ML estimates (not simulated directly).

Calculations on Al(001) on C(001) (diamond structure) with ML-r2SCAN+rVV10 with HSE06 band edges yield a Schottky barrier Φn of 4.37 eV. With ML-r2SCAN+rVV10 with HSE06 band edges, we obtain for Bi(0001) on BaF2(111) (fluorite structure) a Schottky barrier Φn of 3.86 eV. Calculations on a Rh(001) coating on β-NaFeO2-type MgSiN2(100) with ML-r2SCAN+rVV10 with HSE06 band edges yield a Schottky barrier Φn of 3.45 eV. With ML-r2SCAN+rVV10 with HSE06 band edges, we obtain for a K(110) coating on SiO2(0001) (quartz type) a Schottky barrier Φn of 0.63 eV. With ML-r2SCAN+rVV10 with HSE06 band edges, we obtain for a Ru(0001) coating on fluorite-type BaF2(110) a Schottky barrier Φn of 3.65 eV. With ML-r2SCAN+rVV10 with HSE06 band edges, we obtain for Hf(0001) on BaWO4(001) (scheelite structure) a Schottky barrier Φn of 1.36 eV. Calculations on an Ir(001) coating on rock salt-type CaO(110) with ML-r2SCAN+rVV10 with HSE06 band edges yield a Schottky barrier Φn of 2.49 eV. With ML-r2SCAN+rVV10 with HSE06 band edges, we obtain for a Pb(001) coating on orthorhombic perovskite-type LaScO3(010) a Schottky barrier Φn of 2.67 eV. With ML-r2SCAN+rVV10 with HSE06 band edges, we obtain for a Ba(110) coating on orthorhombic perovskite-type CaZrO3(001) a Schottky barrier Φn of 0.71 eV. Calculations on Ir(111) on LaPO4(010) (monazite structure) with ML-r2SCAN+rVV10 with HSE06 band edges yield a Schottky barrier Φn of 4.26 eV. Calculations on a CoAl(110) coating on Si3N4(10−10) (β-silicon nitride type) with ML-r2SCAN+rVV10 with HSE06 band edges yield a Schottky barrier Φn of 3.51 eV. Calculations on a Ca(111) coating on orthorhombic perovskite-type LaGaO3(100) with ML-r2SCAN+rVV10 with HSE06 band edges yield a Schottky barrier Φn of 1.26 eV. Calculations on a Sb(0001) coating on antifluorite-type Li2O(110) with ML-r2SCAN+rVV10 with HSE06 band edges yield a Schottky barrier Φn of 4.51 eV. With ML-r2SCAN+rVV10 with HSE06 band edges, we obtain for a Pt3Sn(111) coating on Ga2O3(0001) (corundum type) a Schottky barrier Φn of 2.14 eV. Calculations on Ir(001) on SrSnO3(001) (orthorhombic perovskite structure) with ML-r2SCAN+rVV10 with HSE06 band edges yield a Schottky barrier Φn of 0.68 eV. Calculations on RuAl(110) on BaF2(111) (fluorite structure) with ML-r2SCAN+rVV10 with HSE06 band edges yield a Schottky barrier Φn of 3.13 eV.